# Values estimated by a neural network for known or invented materials (not calculations)

ML-r²SCAN run on film of RuGa on gallium nitride (10-10) finished: specific interface energy γi = 1.66 J/m²
ML-r²SCAN run on film of LaIr5 on AlGaSb2(001) finished: specific interface energy γi = -0.64 J/m²